Rough figures, taken from calculations and perturbed at random

Within approximate DFT-HSE06, the magnesium–magnesium complex (Mg_Al–Mg_Al) in α-aluminum oxide in #167 is found to have a (+/0) defect level above the top of the valence band of 0.44 eV.
Substitutional oxygen on the phosphorus site (O_P) in cubic indium phosphide in #216 was studied in approximate DFT-HSE06 (remark: at or just beyond a band edge in HSE06), where its acceptor ionization energy (0/−) equals 1.6 eV.
Within approximate DFT-HSE06, the magnesium–niobium complex (Mg_Zr–Nb_Zr) in baddeleyite (zirconium dioxide) (remark: the host may rearrange around Mg_Zr–Nb_Zr(+2); the host may rearrange around Mg_Zr–Nb_Zr(+1)) is found to have a (2+/+) defect level above the top of the valence band of 1.01 eV.
The barium–vacancy complex (Ba_Hf–V_O) in baddeleyite-type hafnia was studied in approximate DFT-HSE06 (remark: the host may rearrange around Ba_Hf–v_O(+2); a lower state of Ba_Hf–v_O(+2) may be missing), where its (2+/0) defect level above the top of the valence band equals 0.79 eV.